* monoclinic ZrHfRb<sub>4</sub>Br<sub>10</sub>F<sub>2</sub> [Cc]: ML-r2SCAN+rVV10 CBM effective mass 4.7 m_0
* orthorhombic PtCa<sub>2</sub>O<sub>4</sub> [Pbca]: ML-r2SCAN CBM effective mass 1.83 m_0
* orthorhombic La<sub>8</sub>Te<sub>3</sub>WO<sub>12</sub> [Amm2]: ML-r2SCAN CBM effective mass 2.41 m_0
* tetragonal MgBaS<sub>2</sub>O<sub>4</sub> [P4<sub>1</sub>2<sub>1</sub>2]: ML-r2SCAN+rVV10 CBM effective mass 1.71 m_0
* cubic NiNa<sub>2</sub>H<sub>6</sub> [Fm-3m]: ML-r2SCAN CBM effective mass 0.54 m_0
* monoclinic Sr<sub>2</sub>HfO<sub>8</sub>H<sub>8</sub> [P2<sub>1</sub>/c]: ML-r2SCAN+rVV10 CBM effective mass 0.55 m_0
* Au4H12FrF5N10 [Fdd2]: ML-r2SCAN+rVV10 CBM effective mass 1.13 m_0
* Ba10Ca3Pa2Cr3N18 [Pmmn]: ML-r2SCAN CBM effective mass 1.92 m_0
* orthorhombic VSr<sub>2</sub>O<sub>4</sub>Cl [Pbcm]: ML-r2SCAN CBM effective mass 6.0 m_0
* monoclinic Ba<sub>7</sub>Ge<sub>2</sub>NbN<sub>9</sub> [P2<sub>1</sub>/m]: ML-r2SCAN CBM effective mass 0.89 m_0
* BaSrVRhO6 [I4/m]: ML-r2SCAN+U CBM effective mass 1.04 m_0
* triclinic Bi<sub>9</sub>Gd<sub>3</sub>La<sub>4</sub>O<sub>23</sub> [P-1]: ML-r2SCAN+rVV10 CBM effective mass 0.89 m_0
* KBeVO4 [Pna21]: ML-r2SCAN CBM effective mass 9.4 m_0
* monoclinic OsAgLi<sub>2</sub>Cl<sub>8</sub> [P2/m]: ML-r2SCAN+rVV10 CBM effective mass 2.45 m_0
* Li5SbS4Cl2 [Amm2]: ML-r2SCAN CBM effective mass 1.25 m_0
* monoclinic Ga<sub>5</sub>Al<sub>3</sub>Be<sub>4</sub>ScGdO<sub>19</sub> [P2/c]: ML-r2SCAN CBM effective mass 0.55 m_0
* triclinic C<sub>14</sub>H<sub>13</sub>BN<sub>6</sub>ORuS [P-1]: ML-r2SCAN+rVV10 CBM effective mass 6.3 m_0
* triclinic C<sub>36</sub>H<sub>44</sub> [P-1]: ML-r2SCAN+rVV10 CBM effective mass 3.3 m_0
* Na2BiIO6 [R-3]: ML-r2SCAN CBM effective mass 0.55 m_0
* orthorhombic AlY<sub>3</sub>S<sub>6</sub> [Cmc2<sub>1</sub>]: ML-r2SCAN CBM effective mass 0.90 m_0
* MgV2O6 [Pmc21]: ML-r2SCAN+U CBM effective mass 3.8 m_0
* triclinic FeTiK<sub>2</sub>BrO<sub>4</sub> [P-1]: ML-r2SCAN+U CBM effective mass 33 m_0
* tetragonal K<sub>2</sub>CsAsO<sub>4</sub> [I-42m]: ML-r2SCAN CBM effective mass 0.45 m_0
* orthorhombic Mg(OH)Br (hydroxymagnesium bromide) [Pnma]: ML-r2SCAN+rVV10 CBM effective mass 0.33 m_0
* monoclinic IrK<sub>2</sub>Rb<sub>2</sub>O<sub>4</sub> [C2/m]: ML-r2SCAN CBM effective mass 14.1 m_0
* triclinic Cr<sub>5</sub>As<sub>2</sub>WO<sub>14</sub> [P-1]: ML-r2SCAN+U CBM effective mass 4.2 m_0
* Sr3Bi8ZnO24 [P-31m]: ML-r2SCAN+rVV10 CBM effective mass 0.39 m_0
* orthorhombic CoFeGeO<sub>4</sub> [Imma]: ML-r2SCAN+U CBM effective mass 0.61 m_0
* tetragonal CuFr<sub>2</sub>F<sub>4</sub> [I4/mmm]: ML-r2SCAN+U CBM effective mass 4.2 m_0
* monoclinic ZrLi<sub>2</sub>Rb<sub>2</sub>S<sub>4</sub> [C2/m]: ML-r2SCAN CBM effective mass 0.70 m_0
* monoclinic Rh<sub>2</sub>Ni<sub>2</sub>O<sub>5</sub> [C2/m]: ML-r2SCAN+U CBM effective mass 1.58 m_0
* cubic ZrPtBa<sub>2</sub>O<sub>6</sub> [Fm-3m]: ML-r2SCAN CBM effective mass 0.44 m_0